ML-r2SCAN with HSE06 band edges predicts that a Li atom occupying a Zn lattice site in V2Zn2O7 (No. 15) (growth conditions giving the lowest defect formation energy) (remark: further charges may be stable) has a midgap formation energy of 0.72 eV.
ML-r2SCAN with HSE06 band edges gives the As self-interstitial in Ca2AsN3 (No. 64) (growth conditions giving the lowest defect formation energy) (remark: further charges may be stable) a midgap formation energy of 5.35 eV.
an ML model of the study of a defect (r2SCAN, against HSE06's band edges, with one trapped carrier's self-interaction removed) predicts that interstitial H in MgMo2O7 (P21/c) (remark: further charges may be stable) has a defect formation energy at mid-gap under the most favorable growth conditions of 0.35 eV.
an ML model of the study of a defect (r2SCAN, against HSE06's band edges) gives Au at an interstitial site in SnBeCu2Se4 (No. 82) (remark: further charges may be stable) a defect formation energy at mid-gap under the most favorable growth conditions of 1.80 eV.